Machine-learning estimates, not calculations

Within surrogate DFT-HSE06, Fe migration by the interstitial mechanism in HfO2 in Pca21 (polar orthorhombic, charge 0) is found to have a migration barrier of 1.6 eV.
Mn hopping between interstitial positions in germanium oxide in No. 136 (rutile, charge state +3) was studied in surrogate DFT-HSE06, where its migration barrier equals 0.94 eV.
Within ML-predicted DFT-r2SCAN, Cu hopping between interstitial positions in zinc telluride in No. 216 (zinc-blende, charge state 0) is found to have a migration barrier of 0.29 eV.
Mo hopping between interstitial positions in zirconium oxide in No. 14 (monoclinic, charge state +3) was studied in estimated DFT-HSE06, where its migration barrier equals 2.5 eV.
Vacancy-assisted diffusion of substitutional Sr on Zn sites in zinc(II) selenide in No. 216 (zinc-blende, charge state -2) was studied in ML-DFT-HSE06, where its migration barrier equals 1.81 eV.
Within ML-predicted DFT-HSE06, As migration by the interstitial mechanism in Cu2O in Pn-3m (cuprite, charge +1) is found to have a migration barrier of 0.77 eV.
Sb hopping between interstitial positions in zinc(II) sulfide in No. 216 (zinc-blende, charge state +3) was studied in ML-predicted DFT-r2SCAN, where its migration barrier equals 1.22 eV.
Within surrogate DFT-r2SCAN, Mo hopping between interstitial positions in yttrium aluminum garnet in No. 230 (garnet, charge state +3) is found to have a migration barrier of 1.39 eV.
C hopping between interstitial positions in zinc(II) oxide in No. 186 (wurtzite, charge state -2) was studied in ML-DFT-HSE06, where its migration barrier equals 1.54 eV.
Zn hopping between interstitial positions in zirconium orthosilicate in No. 141 (zircon-type, charge state 0) was studied in estimated DFT-HSE06, where its migration barrier equals 0.38 eV.
Ar hopping between interstitial positions in yttrium(III) oxide in No. 206 (bixbyite, charge state 0) was studied in ML-DFT-HSE06, where its migration barrier equals 1.33 eV.
Within ML-estimated DFT-HSE06, W hopping between interstitial positions in gallium(III) arsenide in No. 216 (zinc-blende, charge state +2) is found to have a migration barrier of 1.42 eV.
Within surrogate DFT-r2SCAN, Mn hopping between interstitial positions in silicon in No. 227 (diamond-cubic, charge state +3) is found to have a migration barrier of 0.86 eV.
Vacancy-assisted diffusion of substitutional C on O sites in beryllia in No. 186 (wurtzite, charge state -2) was studied in surrogate DFT-r2SCAN, where its migration barrier equals 5.18 eV.
C hopping between interstitial positions in disilicon dinitride oxide in No. 36 (orthorhombic, charge state +2) was studied in estimated DFT-r2SCAN, where its migration barrier equals 1.42 eV.
Within ML-DFT-HSE06, vacancy-assisted diffusion of substitutional Na on Ga sites in gallium antimonide in No. 216 (zinc-blende, charge state -3) is found to have a migration barrier of 2.04 eV.
He hopping between interstitial positions in cobalt disilicide in No. 225 (fluorite-type) was studied in ML-predicted DFT-r2SCAN, where its migration barrier equals 0.28 eV.
Pd hopping between interstitial positions in gallium(III) nitride in No. 186 (wurtzite, charge state +1) was studied in estimated DFT-r2SCAN, where its migration barrier equals 0.66 eV.
Within ML-predicted DFT-r2SCAN, vacancy-assisted diffusion of substitutional I on O sites in hafnium orthosilicate in No. 141 (zircon-type, charge state -1) is found to have a migration barrier of 4.44 eV.
Within surrogate DFT-r2SCAN, Sr migration by the vacancy mechanism in BAs in F-43m (zinc-blende, on B's site, paired with a vacancy of B, charge +2) is found to have a migration barrier of 3.72 eV.
Within ML-predicted DFT-r2SCAN, Zr migration by the interstitial mechanism in In2O3 in Ia-3 (bixbyite, charge +2) is found to have a migration barrier of 1.74 eV.
Vacancy-assisted diffusion of substitutional Mg on C sites in carbon in No. 227 (diamond-cubic, charge state +2) was studied in estimated DFT-HSE06, where its migration barrier equals 7.68 eV.
Within ML-estimated DFT-r2SCAN, Sn hopping between interstitial positions in scandium(III) oxide in No. 206 (bixbyite, charge state 0) is found to have a migration barrier of 1.27 eV.
Ca hopping between interstitial positions in silicon carbide in No. 186 (4H, charge state +2) was studied in estimated DFT-r2SCAN, where its migration barrier equals 2.22 eV.
Re hopping between interstitial positions in yttrium oxyfluoride in No. 166 (rhombohedral, charge state +1) was studied in ML-estimated DFT-r2SCAN, where its migration barrier equals 1.77 eV.
Within estimated DFT-r2SCAN, Mo hopping between interstitial positions in aluminum arsenide in No. 216 (zinc-blende, charge state +2) is found to have a migration barrier of 1.36 eV.